{"formula": "amorphous Sn0.33Te0.51Se0.16", "xc": "ML-r²SCAN+rVV10", "remark": "a learned potential made the glass", "E_form [eV atom⁻¹]": -0.10}
{"formula": "amorphous Zn48In33Sn19 oxide", "xc": "ML-r²SCAN+rVV10", "remark": "a learned potential made the glass", "E_form [eV atom⁻¹]": -1.68}
{"formula": "amorphous MgOxNy (O:N = 65:35)", "xc": "ML-r²SCAN+rVV10", "remark": "a learned potential made the glass", "E_form [eV atom⁻¹]": -1.86}
{"formula": "amorphous Ge21As12Se67", "xc": "ML-r²SCAN+rVV10", "remark": "a learned potential made the glass", "E_form [eV atom⁻¹]": -0.13}
{"formula": "amorphous In0.46Si0.4Zn0.09Ga0.05O1.655", "xc": "ML-r²SCAN+rVV10", "remark": "a learned potential made the glass", "E_form [eV atom⁻¹]": -2.29}
{"formula": "amorphous Co0.41Ta0.27P0.32", "xc": "ML-DFT-r2SCAN", "remark": "a learned potential made the glass", "E_form [eV atom⁻¹]": -0.44}
{"formula": "amorphous C65Si35 at 3.013 g/cm³", "xc": "ML-r²SCAN+rVV10", "remark": "a learned potential made the glass", "E_form [eV atom⁻¹]": 0.43}
{"formula": "amorphous Se78Hf22 oxide", "xc": "ML-r²SCAN+rVV10", "remark": "a learned potential made the glass", "E_form [eV atom⁻¹]": -1.63}
{"formula": "amorphous Ta0.66In0.23Ga0.11O2.16", "xc": "ML-r²SCAN+rVV10", "remark": "a learned potential made the glass", "E_form [eV atom⁻¹]": -2.73}
{"formula": "amorphous Zn56B29P8Bi7 oxide", "xc": "ML-r²SCAN+rVV10", "remark": "a learned potential made the glass", "E_form [eV atom⁻¹]": -2.00}
{"formula": "amorphous Hf0.68Si0.27B0.05O1.975", "xc": "ML-r²SCAN+rVV10", "remark": "a learned potential made the glass", "E_form [eV atom⁻¹]": -3.44}
{"formula": "amorphous Ta33Zr29Ti24Mo14 oxide", "xc": "ML-r²SCAN+rVV10", "remark": "a learned potential made the glass", "E_form [eV atom⁻¹]": -3.15}